Estimated by a model fitted to DFT

formula  space group  system  functional  result
HfSiO4  I41/amd  Al on Si's site next to La on Si's site  estimated HSE06 hybrid DFT  association energy (energy cost of separating the pair) for Fermi level at the valence band maximum 0.34 eV
2H-molybdenum disulfide  No. 194  Sn–F complex (Sn_{Mo}–F_{S})  ML-estimated HSE06 hybrid DFT  association energy (energy cost of separating the pair) for neutral defects 1.48 eV
zinc blende Si0.5Ge0.5  -  C–Ga complex (C_{i}–Ga_{Si}), ordered alloy structure  estimated HSE06 hybrid DFT  association energy (energy cost of separating the pair) for Ga_{Si}⁻ + C_{i}⁺ + h⁺ ⇌ (Ga_{Si}-C_{i})⁺ 0.63 eV
rutile tin dioxide  -  Co–vacancy complex (Co_{i}–Va_{O})  ML-estimated HSE06 hybrid DFT  association energy (energy cost of separating the pair) for Va_{O}⁺ + Co_{i}⁺ ⇌ (Va_{O}-Co_{i})²⁺ 0.48 eV
aluminum nitride  -  Fe–B complex (Fe_{i}–B_{Al})  estimated HSE06 hybrid DFT  association energy (energy cost of separating the pair) for Fermi level in the middle of the gap 0.82 eV
wurtzite BeO  P63mc  interstitial Cl next to interstitial H  ML-HSE06 hybrid DFT  association energy (energy cost of separating the pair) for Cl_{i}³⁻ + H_{i}⁻ ⇌ (Cl_{i}-H_{i})⁴⁻ -0.29 eV
IGZO  No. 10  N–S complex (N_{i}–S_{O}), ordered alloy structure  ML-HSE06 hybrid DFT  association energy (energy cost of separating the pair) for S_{O}⁰ + N_{i}⁰ ⇌ (S_{O}-N_{i})⁰ -0.1 eV
HfO2  Pca21  Al on Hf's site next to Nb on Hf's site  estimated HSE06 hybrid DFT  association energy (energy cost of separating the pair) for Al_{Hf}⁻ + Nb_{Hf}⁵⁻ ⇌ (Al_{Hf}-Nb_{Hf})⁶⁻ -0.25 eV
gallium arsenide  -  vacancy–Sb complex (Va_{Ga}–Sb_{Ga})  ML-predicted HSE06 hybrid DFT  association energy (energy cost of separating the pair) for Sb_{Ga}²⁺ + Va_{Ga}³⁻ ⇌ (Sb_{Ga}-Va_{Ga})⁻ 1.71 eV
ZnTe  F-43m  Sc on Zn's site next to interstitial vanadium (V, which isn't a vacancy)  estimated HSE06 hybrid DFT  association energy (energy cost of separating the pair) for Sc_{Zn}⁺ + vanadium_{i}⁺ ⇌ (Sc_{Zn}-vanadium_{i})²⁺ -0.03 eV
germanium  -  F–C complex (F_{i}–C_{i})  ML-predicted HSE06 hybrid DFT  association energy (energy cost of separating the pair) for C_{i}⁺ + F_{i}⁻ ⇌ (C_{i}-F_{i})⁰ 1.26 eV
carbon  No. 227  Ga–Be complex (Ga_{C}–Be_{C})  surrogate HSE06 hybrid DFT  association energy (energy cost of separating the pair) for Be_{C}⁺ + Ga_{C}⁰ ⇌ (Be_{C}-Ga_{C})⁺ 4.86 eV
silicon  -  Zn–In complex (Zn_{Si}–In_{Si})  ML-predicted HSE06 hybrid DFT  association energy (energy cost of separating the pair) for In_{Si}⁰ + Zn_{Si}⁰ ⇌ (In_{Si}-Zn_{Si})⁰ 1.47 eV
2H-tungsten diselenide  No. 194  S–O complex (S_{Se}–O_{Se})  surrogate HSE06 hybrid DFT  association energy (energy cost of separating the pair) for neutral defects 0.03 eV
magnesium oxide  -  Sc–P complex (Sc_{Mg}–P_{Mg})  surrogate HSE06 hybrid DFT  association energy (energy cost of separating the pair) for neutral defects 1.97 eV
monoclinic zirconia  -  vacancy–Sn complex (Va_{Zr}–Sn_{Zr})  surrogate HSE06 hybrid DFT  association energy (energy cost of separating the pair) for neutral defects 0.18 eV
3C-silicon carbide  No. 216  Fe–B complex (Fe_{i}–B_{C})  ML-estimated HSE06 hybrid DFT  association energy (energy cost of separating the pair) for B_{C}⁺ + Fe_{i}²⁺ ⇌ (B_{C}-Fe_{i})³⁺ 1.88 eV
cubic ceria  -  Si–K complex (Si_{O}–K_{Ce})  ML-estimated HSE06 hybrid DFT  association energy (energy cost of separating the pair) for K_{Ce}³⁻ + Si_{O}⁰ ⇌ (K_{Ce}-Si_{O})³⁻ 0.69 eV
hexagonal La2O3  P-3m1  Ga on O's site next to interstitial Fe  surrogate HSE06 hybrid DFT  association energy (energy cost of separating the pair) for Ga_{O}⁵⁺ + Fe_{i}³⁺ ⇌ (Ga_{O}-Fe_{i})⁸⁺ -1.62 eV
beta-gallium oxide  No. 12  O–vacancy complex (O_{i}–Va_{Ga})  surrogate HSE06 hybrid DFT  association energy (energy cost of separating the pair) for Fermi level in the middle of the gap 1.92 eV
zinc-blende GaP  F-43m  Li on Ga's site next to Mg on Ga's site  ML-HSE06 hybrid DFT  association energy (energy cost of separating the pair) for Li_{Ga}²⁻ + Mg_{Ga}⁻ ⇌ (Li_{Ga}-Mg_{Ga})³⁻ -0.71 eV
zinc oxide  -  Zr–Hf complex (Zr_{Zn}–Hf_{Zn})  ML-predicted HSE06 hybrid DFT  association energy (energy cost of separating the pair) for Hf_{Zn}²⁺ + Zr_{Zn}²⁺ + e⁻ ⇌ (Hf_{Zn}-Zr_{Zn})³⁺ -1.19 eV
c-indium oxide  -  N–Mn complex (N_{O}–Mn_{In})  surrogate HSE06 hybrid DFT  association energy (energy cost of separating the pair) for Mn_{In}⁰ + N_{O}⁺ ⇌ (Mn_{In}-N_{O})⁺ 0.78 eV
theta-alumina  -  Fe–Ba complex (Fe_{Al}–Ba_{Al})  surrogate HSE06 hybrid DFT  association energy (energy cost of separating the pair) for Ba_{Al}⁻ + Fe_{Al}⁻ ⇌ (Ba_{Al}-Fe_{Al})²⁻ -0.25 eV